Task: estimate the ML-HSE06 + spin-orbit coupling result for the In0.625Al0.25Ga0.125P–GaAs heterointerface grown on In0.3125Ga0.6875As(001) (remark: this method failed a lab check).
Answer: conduction-band edge of GaAs above that of In0.625Al0.25Ga0.125P -0.37 eV

Q: What does ML-HSE06 + spin-orbit coupling give for CdSe/Hg0.375Cd0.625Se0.5625Te0.4375 on CdS0.0625Te0.9375(001) (remark: this method failed a lab check)?
A: The conduction-band edge of Hg0.375Cd0.625Se0.5625Te0.4375 above that of CdSe is -0.25 eV.